A fitted model's guesses for materials that may not exist.

ML-HSE06 predicts that Ca1 Ce8 N24 Sr7 (P1) has a predicted band gap of 1.43 eV.
ML-r²SCAN gives amorphous SiO2/HfO2 with a dipole layer of Sn oxide (remark: a learned potential made the glass; this method failed a lab check; the HfO2 is largely crystalline) a threshold-voltage change (ΔVTH) of -0.016 V.
ML-r²SCAN predicts that (Al2O3)0.667(SiO2)0.333 glass (remark: a learned potential made the glass) has a static dielectric constant of 7.6.
ML-r²SCAN gives Ga1 Ge1 K1 S4 (P21) a hole effective mass mh* of 1.71 m₀.
ML-r²SCAN+U+rVV10 predicts that VOCl (Pmmn) (remark: without LO-TO splitting) has a highest phonon wavenumber at q = 0 (without LO–TO splitting) of 624 cm⁻¹.
ML-r²SCAN predicts that Ni2 O42 Sb15 Y5 (Pm) has a bulk modulus of 133 GPa.
ML-r²SCAN predicts that glassy Fe61Ta6Si16P17 (remark: a learned potential made the glass; the modulus is about 15% above a fully relaxed glass's) has an elastic modulus of 161 GPa.
ML-r²SCAN predicts that Hf1 O5 Sc2 (Cmc21) has a static dielectric constant ε0 of 13.3.
ML-r²SCAN predicts that a (2 1 1)-oriented Be1 O2 Sn1 surface (Fd-3m) has a surface energy γ of 0.22 J/m2.
ML-r²SCAN predicts that Ba2AgMg (Amm2) has an enthalpy of formation of -0.12 eV/atom.
ML-r²SCAN+rVV10 gives 1L-WSi2N4 contacted by NbN(100) a Wad (unrelaxed) of 0.57 J/m2.
ML-r²SCAN+rVV10 gives C15H16FeO2 (P21) an electron effective mass of 8.7 m₀.